{"formula": "La4Sb2S9(011) slab", "sg": "No. 62", "case": "from the bulk band edges", "xc": "ML-HSE06 hybrid DFT", "E_vac − E_VBM [eV]": 5.28}
{"formula": "SrMgPF(001) slab", "sg": "No. 129", "case": "from the bulk band edges", "xc": "ML-HSE06 hybrid DFT", "E_vac − E_VBM [eV]": 3.66}